- amorphous SiO<sub>2</sub>/HfO<sub>2</sub> with a mixed-oxide dipole layer (50% Gd, 50% Ti, 3.6×10¹⁴ cations/cm²): ML-r2SCAN (remark: a learned potential made the glass; this method failed a lab check; the HfO2 is largely crystalline) Vth change -0.22 V
- lithium barium sulfide Li<sub>3</sub>BaS<sub>2</sub> in #166, (11-1) facet: ML-r2SCAN surface energy 0.4 J m⁻²
- R-3m CuAlO2(01-12) on C2/c SrAl4O7(100): ML-r²SCAN+rVV10 with HSE06 band edges valence band step from SrAl<sub>4</sub>O<sub>7</sub> to CuAlO<sub>2</sub> 2.2 eV
- cesium cerium lanthanum sulfide Cs<sub>3</sub>Ce<sub>2</sub>LaS<sub>6</sub> in #12: ML-HSE06 estimated band-gap energy 2.9 eV